Estimates, from a fitted model

For each compound: ML-estimated shear modulus [GPa]; ML-estimated formation enthalpy [eV/atom]; ML-estimated bulk modulus [GPa]; ML-estimated volume per atom [Å³]; ML-estimated thermal expansion coefficient [10⁻⁶/K]
TiMg2SiO6 | 93 -3.19 148 10.01 9
SrTm2Al2O7 | 112 -3.67 184 11.04 9
Fm-3m TaB0.891S0.099 | 195 -0.82 288 11.72 6.5
EuZn2 | 20.1 -0.34 43.0 23.0 21
IrSeF7 | 11.4 -1.55 20.4 14.29 25
RbBe2V3O10 | 26.9 -2.54 41.3 14.16 13
ScTaS4 | 26.0 -1.51 42.3 21.1 12
Ge0.02O2Si0.98 | 44.1 -3.12 41.4 12.92 12
Hf2GeC | 99 -0.92 190 15.50 8.0
Ta3O2As | 95 -1.52 231 13.82 6.9
Ti0.73Si0.27 | 72 -0.55 129 15.87 10
Eu2IF11 | 15.9 -2.99 28.5 14.99 20
Rb4Mg3F10 (No. 64) | 29.2 -3.50 53 15.26 23
Sc3ReO8 (No. 14) | 79 -3.10 180 11.13 7.6
Mg1.95Mn0.05Si0.49Sn0.5Bi0.01 | 39.2 -0.23 48.9 23.2 15
Co0.9Ni0.1 | 82 -0.02 182 11.19 12
HfMoCo | 64 -0.25 190 15.74 8
Ba2Zn3F10 | 30.1 -3.27 66 13.77 16
Mn5Si0.76P0.24B2 | 115 -0.40 166 10.22 12
Zn(AlGe)2 | 34.6 -0.11 69 19.16 14
Sr3Mg4C2S2N6 | 29.2 -1.14 63 16.86 12
Pd4Sb5.43Si6.57 | 39.5 -0.28 90 20.3 10
SbPMn2O8 (No. 136) | 54 -2.08 98 11.56 6.8
Ba3As (No. 194) | 7.2 -0.73 15.5 46.7 25